# Learned estimates of DFT results for materials that may not exist

## Y8Mg6Zn6Ni in No. 166
ML-r2SCAN results
plasma energy ħω_p: 2.5 eV

## ScFeIr in No. 13
ML-r2SCAN results
plasma energy ħω_p: 2.8 eV

## HfZrB4 in No. 191
ML-r2SCAN results
plasma energy ħω_p: 4.7 eV

## Ti3HfRh4 in No. 12
ML-r2SCAN results
plasma energy ħω_p: 3.5 eV

## Sr2RuPt3Sb4 in No. 115
ML-r2SCAN results
plasma energy ħω_p: 3.5 eV

## Sr4In5Hg6Sb25 in Cm
ML-r2SCAN results
plasma energy ħω_p: 1.0 eV

## La2Rh3GeSn4 in No. 115
ML-r2SCAN results
plasma energy ħω_p: 4.0 eV

## Ca3Mg9Pt8 in P4/mmm
ML-r2SCAN results
plasma energy ħω_p: 4.2 eV

## Mn3Pt4Al in No. 47
ML-r2SCAN results
plasma energy ħω_p: 3.4 eV

## Ag6Sn8As7Se13 in No. 160
ML-r2SCAN results
plasma energy ħω_p: 1.5 eV

## RhZn2In in I-4m2
ML-r2SCAN results
plasma energy ħω_p: 5.7 eV

## RbRuAl2Si2 in No. 164
ML-r2SCAN results
plasma energy ħω_p: 4.1 eV